Approximate values from a learned model (not first-principles results):

ML-DFT-r2SCAN run on U5Ga4 (space group C2/m) finished: magnetisation = 0.072 T
ML-r2SCAN with HSE06's shift run on amorphous Y–Si–La–O–N (20.7 at.% Y, 16.6 at.% Si, 4.1 at.% La, 35.2 at.% O and 23.4 at.% N) (remark: a learned potential made the glass; this method failed a lab check) finished: refractive index at 633 nm = 2.051
ML-r2SCAN with HSE06 band edges run on Ag2PdGeSe3S (space group Cm), lithium on the palladium site (remark: further charges may be stable) finished: transition level below conduction band (0/-1) = 0.91 eV
ML-DFT-r2SCAN run on In3Ga5Cu12Au (space group P3m1) finished: interband ε2 (0.5 eV) = 130
ML-DFT-r2SCAN run on Nb7Ag (space group P4/mmm) finished: reflectance (633 nm) = 65.9 %
ML-r2SCAN+rVV10 run on Pbca HfO2(010) on P-4m2 AlInP2(112) [zincblende (110)], fit 3 finished: interface dipole = -0.60 eV
ML-DFT-r2SCAN run on Sr2Sn2B2Mo7Rh4 (space group Cmm2) finished: predicted band gap with spin-orbit coupling = 0.00 eV
ML-r2SCAN+rVV10 and r2SCAN run on C19H18OS (space group P-1) finished: strongest infrared line's intensity = 1110 km/mol
ML-DFT-r2SCAN run on Hf6SiIrPdRu6 (space group Pmmm) finished: largest spin moment within a sphere = 0.39 μB
ML-HSE06+SOC run on GaAs0.25Sb0.75/InP0.6875Sb0.3125 on GaSb(110) finished: predicted second layer's gap = 0.464 eV
ML-DFT-r2SCAN run on Pd3Bi2S2 (space group C2/m) finished: vibrational free energy (600 K) = -209 meV/atom
ML-DFT-r2SCAN run on BaAlGe (space group P-6m2) finished: mean sound speed = 3.09 km/s
ML-r2SCAN+U shifted to the HSE06 gap run on FeInAlO4 (space group Imma) finished: refractive index at 589 nm (along c) = 1.96
ML-DFT-r2SCAN run on TaMn2Si10 (space group Cmcm) finished: colour CIELAB (L*) = 77.5
ML-r2SCAN shifted to the HSE06 gap run on AgNiPO4 (space group P-1) finished: Abbe number = 41.7
ML-r2SCANh run on K2Te2O7 (space group Imma) finished: predicted least direct gap = 2.48 eV
ML-r2SCAN+rVV10, against HSE06's band edges run on Cd3ZnTe4 (space group I-42m), interstitial H finished: defect's deepest level, from the nearer band edge = 0.64 eV
ML-DFT-r2SCAN run on Ba12Mg3Ag4Au2 (space group P4/mmm) finished: least unscreened plasma energy over polarisations = 1.65 eV
ML-r2SCAN+rVV10 with HSE06 band edges run on film of Pnma GeSe(100) on I4/mmm Ca4P2O(001) finished: conduction offset (film less substrate) = -0.46 eV
ML-r2SCAN+U+rVV10 run on Ti2SbAs2WF21 (space group Imm2) finished: predicted least direct gap = 2.31 eV
ML-DFT-r2SCAN run on Ca3Lu2Ge5 (space group Pnma) finished: elastic constant (C66) = 49.3 GPa
ML-DFT-r2SCAN run on Ba4Zn3Au2 (space group C2/m) finished: lowest plasmon = 8.0 eV
ML-DFT-r2SCAN run on Ba2PtGa4Ge3 (space group P-4m2) finished: reflectance (450 nm) = 55.1 %
ML-r2SCAN+rVV10 run on La2GaO2Cl (space group R-3m) finished: longitudinal sound speed = 4.30 km/s